Surrogate-model predictions

compound  method  remark  work of separation [J/m²]
TiB(101) grown on TiSe(10-10)  surrogate r²SCAN+rVV10  -  2.62
Pm-3m ScRh3(111) on P63/mmc Re(0001)  surrogate r²SCAN+rVV10  -  5.52
NiAl(110) on a rock salt-type NaCl(001) substrate  surrogate r²SCAN+rVV10  this method failed a lab check: a work of adhesion's change between two substrates  0.34
Ca(100) grown on CaMoO4(001)  surrogate r²SCAN+rVV10  this method failed a lab check: work of separation  1.47
I4/mmm Ba2ZrS4(001) on Fm-3m Cs2TeBr6(100)  surrogate r²SCAN+rVV10  -  0.18
Pt3Si(10-1) grown on Zr5Te4(100)  surrogate r²SCAN+rVV10  -  1.71
Ag(100) grown on Ti2C(100)  surrogate r²SCAN+rVV10  -  2.13
K(110) on a Hf-terminated orthorhombic perovskite-type SrHfO3(010) substrate  surrogate r²SCAN+rVV10  this method failed a lab check: a work of adhesion's change between two substrates  0.7
Ca3VN3(001) grown on HgCdO2(11-1)  surrogate r²SCAN+rVV10  -  2.6
R-3m RbLaO2(0001) on Fm-3m Na2Se(110)  surrogate r²SCAN+rVV10  -  0.2
AlAs(110) grown on KMgF3(100)  surrogate r²SCAN+rVV10  -  0.51
Ag(001) on Sr-ended SrVO3(001) (cubic perovskite structure)  surrogate r²SCAN+rVV10  this method has passed no lab check, and failed one on pairs that react  0.86
YB12(110) grown on Ca2Nb2O7(110)  surrogate r²SCAN+rVV10  this method failed a lab check: work of separation  1.43
P-3m1 Cs2PtC2(10-10) on Fddd Ag2SO4(001)  surrogate r²SCAN+rVV10  -  0.58
GaP(100) grown on orthorhombic BaTiO3(010)  surrogate r²SCAN+rVV10  -  0.96
Y3TaO7(110) grown on CeO2(111)  surrogate r²SCAN+rVV10  -  2.39
Pd(111) grown on LiZn(111)  surrogate r²SCAN+rVV10  -  3.1
Ru5Si3(010) grown on Gd2BiO2(103)  surrogate r²SCAN+rVV10  -  2.13
VRh3(110) grown on Mo2B(101)  surrogate r²SCAN+rVV10  -  6.19
Na(110) on a Ga2O3(11−20) (corundum type) substrate  surrogate r²SCAN+rVV10  this method failed a lab check: a work of adhesion's change between two substrates  1.3
LuPd(111) grown on hexagonal Co(10-10)  surrogate r²SCAN+rVV10  -  3.38
P4/mmm MnPt(001) on R3m ZrCl2(0001)  surrogate r²SCAN+rVV10  this method failed a lab check: work of separation  0.42
TiSi2(010) (Cmcm) grown on ScPt3(100)  surrogate r²SCAN+rVV10  -  4.32
NiAl(110) grown on Ag2SeO4(001)  surrogate r²SCAN+rVV10  this method failed a lab check: work of separation  2.19
YB2(10-10) grown on MgMoO4(110)  surrogate r²SCAN+rVV10  this method failed a lab check: work of separation  2.14
Be(10-10) grown on BPO4(100)  surrogate r²SCAN+rVV10  this method failed a lab check: work of separation  0.69
I-42m Cu2ZnGeS4(001) on I4/mmm BaO2(001)  surrogate r²SCAN+rVV10  -  0.6
KZnF3(100) grown on ZnO(10-10)  surrogate r²SCAN+rVV10  -  1.13
GaAs(100) grown on Si(100)  surrogate r²SCAN+rVV10  -  2.29
La(111) on Al-ended Ti2AlC(0001) (211 MAX structure)  surrogate r²SCAN+rVV10  this method has passed no lab check, and failed one on pairs that react  2.22
Fd-3m Ti2C(110) on Fm-3m Pb(111)  surrogate r²SCAN+rVV10  -  2.72
Co2AlSi2(0001) grown on hexagonal Co(0001)  surrogate r²SCAN+rVV10  -  3.78